# Output of a DFT surrogate

We ran ML-DFT (r2SCAN) on Co2CaGa [Pm] and found that its F_vib(600 K) is -154 meV per atom.
We ran ML-r2SCAN+rVV10 on V15GeSe28 [C2/m] and found that its F_vib(600 K) is -157 meV per atom.
We ran ML-DFT (r2SCAN) on BaSO3 [P21/m] and found that its F_vib(600 K) is -69 meV per atom.
We ran ML-DFT (r2SCAN) on Ti3In2 [P42/mnm] and found that its F_vib(600 K) is -158 meV per atom.
When Na2F2 [C2/m] is calculated with ML-DFT (r2SCAN), the F_vib(600 K) is -102 meV per atom.
When Na2O2 [P63/mmc] is calculated with ML-DFT (r2SCAN), the F_vib(600 K) is -74 meV per atom.
We ran ML-DFT (r2SCAN) on NiZn4O5 [P3m1] and found that its F_vib(600 K) is -66 meV per atom.
When BSbO4 [P21/c] is calculated with ML-DFT (r2SCAN), the F_vib(600 K) is 20 meV per atom.
We ran ML-DFT (r2SCAN) on ScNbO4 [P2/c] and found that its F_vib(600 K) is -30 meV per atom.
We ran ML-DFT (r2SCAN) on GaSbO4 [I41md] and found that its F_vib(600 K) is -19 meV per atom.
We ran ML-DFT (r2SCAN) on RbKAgF6 [Cm] and found that its F_vib(600 K) is -140 meV per atom.
When BaLaF5 [Pbcm] is calculated with ML-DFT (r2SCAN), the F_vib(600 K) is -125 meV per atom.
When BWN3 [P21/m] is calculated with ML-DFT (r2SCAN), the F_vib(600 K) is 26 meV per atom.
When Na2Si2S5 [C2/c] is calculated with ML-r2SCAN+rVV10, the F_vib(600 K) is -113 meV per atom.
When Hg2As3Br [C2/c] is calculated with ML-r2SCAN+rVV10, the F_vib(600 K) is -227 meV per atom.
When TlCuAsO4 [C2/c] is calculated with ML-DFT (r2SCAN), the F_vib(600 K) is -89 meV per atom.